Rough figures, taken from calculations and perturbed at random

approximate HSE06 run on zinc-blende GaAs, Ga on the As site next to substitutional In on the Ga sublattice finished: neutral complex dissociation energy = -0.12 eV
approximate HSE06 run on monoclinic HfO2, Mg_Hf substitutional defect directly beside substitutional Sn on the Hf site (remark: the host may rearrange around Mg_Hf–Sn_Hf(+2); the host may rearrange around Mg_Hf(+1)) finished: energy released by the reaction Mg_Hf(+1) + Sn_Hf(+1) → Mg_Hf–Sn_Hf(+2) = 0.31 eV
approximate HSE06 run on quartz-type GeO2, nearest-neighbour pair of a single Y atom replacing Ge and a single Y atom replacing Ge (remark: Y_Ge can rearrange into a lower defect) finished: neutral binding energy = 2.97 eV
approximate HSE06 run on diamond-cubic Ge (Fd-3m), vacancy on the Ge site beside a B_Ge substitution finished: binding energy (positive if they attract) (B_Ge(-1) + v_Ge(-2) → B_Ge–v_Ge(-3)) = -0.65 eV
approximate HSE06 run on alpha-quartz SiO2, V_Si-H_i pair (remark: v_Si(-3) may not be converged) finished: binding energy (positive if they attract) (v_Si(-3) + H_i(+1) → v_Si–H_i(-2)) = 5.76 eV
approximate HSE06 run on 4H-SiC (P63mc), Cl_C-Ga_Si pair finished: fixed-charge binding energy for Cl_C(+1) + Ga_Si(-1) → Cl_C–Ga_Si(0) = 1.35 eV
approximate HSE06 run on ZnTe (F-43m), first-neighbour pair formed by a vacant Te site and a vacancy left by a missing Te atom (remark: v_Te–v_Te can rearrange into a lower defect; v_Te can rearrange into a lower defect) finished: energy gain upon v_Te(+2) + v_Te(+2) → v_Te–v_Te(+4) = -1.35 eV
approximate HSE06 run on InGaZnO4 (P2/m), complex of N substituting for O and a Ga vacancy, an ordered alloy (remark: the host may rearrange around N_O–v_Ga(+1); the host may rearrange around v_Ga(0); v_Ga can rearrange into a lower defect) finished: binding energy of the complex formed via N_O(+1) + v_Ga(0) → N_O–v_Ga(+1) = 5.27 eV
approximate HSE06 run on cubic Sc2O3 (Ia-3), nearest-neighbor pair of an extra, interstitial H atom and Si in place of one Sc atom finished: complex binding energy for total charge +2 = -0.09 eV
approximate HSE06 run on anatase TiO2, F_O-V_Ti pair (remark: the host may rearrange around F_O–v_Ti(0); the host may rearrange around v_Ti(0)) finished: E_B (neutral) = 2.33 eV
approximate HSE06 run on BN (F-43m), nearest-neighbor pair of a missing B atom and S substituting for N (remark: S_N–v_B(0) has rearranged away from the named sites) finished: energy released by the reaction S_N(+1) + v_B(-1) → S_N–v_B(0) = 4.07 eV
approximate HSE06 run on diamond cubic Si, complex of a vacancy on the Si sublattice and a single B atom replacing Si at nearest-neighbour separation finished: binding energy (positive if they attract) (Fermi level at mid-gap) = 0.36 eV